CrRbO₃F in Cc was studied in ML-DFT (r2SCAN), where its E_form equals -2.20 eV/atom. Within ML-DFT (r2SCAN), NbZr₂C₃ (011̄1) in P3̄m1 is found to have a meta-GGA (r2SCAN) adsorption energy for *H of -0.46 eV. Within ML-RPBE, MgFe₂Gd₂ (001) in Cmmm is found to have a CH₃ adsorption energy (RPBE) of 0.37 eV. InSbO₃ (201̄) in C2/c was studied in ML-r2SCAN+rVV10, where its ionization potential (IP) equals 5.76 eV. Within ML-r2SCAN+rVV10 with HSE06 band edges, monolayer antimonene on a titanium(0001) electrode (remark: this method failed a lab check) is found to have an n-type barrier height of 0.84 eV. Within ML-r2SCAN+rVV10, La₄PdTl₂Se₆S₂ in P1̄ is found to have a Tr(κL)/3 of the isotopically pure material at 300 K (BTE, r2SCAN functional) of 0.63 W/(m·K). Within ML-hybrid DFT (HSE06), W₂MoO₇ in P2/c is found to have an E_form of -1.97 eV/atom. AuCuTa4 in F-43m was studied in ML-r2SCAN+rVV10, where its E_form equals 0.07 eV/atom. Within ML-DFT (r2SCAN), melt-quenched amorphous Ni₆₃Pd₂₁N₁₂P₄ (remark: a learned potential made the glass) is found to have a ρ of 8.99 g/cm³. ScRu2B2 in I4/mmm was studied in ML-DFT (r2SCAN), where its shear elastic modulus equals 70 GPa. TiRh₅P in P4/mmm was studied in ML-DFT (PBEsol), where its resistivity ρ at 300 K equals 17.4 micro-ohm cm. Within ML-r2SCAN+rVV10, LaTlIn2S4 in Cm is found to have a hole eff. mass of 0.55 m0. Within ML-DFT (r2SCAN), Ta3VCo2Sn6 in Pmm2 is found to have an estimated E_gap of 0.00 eV. A neutral O-site vacancy in MgZrCaO₅ in P1̄ (oxygen chemical potential at its upper limit) was studied in ML-DFT (r2SCAN), where its E_f equals 0.81 eV. P63mc BeO(11-20) on Fm-3m LiCl(100) was studied in ML-r2SCAN+rVV10 with HSE06 band edges, where its VBM of BeO relative to LiCl equals -0.79 eV. Within ML-DFT (r2SCAN), W₂ZnZr₄ (130) in Cmcm is found to have a meta-GGA (r2SCAN) adsorption energy for *F of -2.77 eV.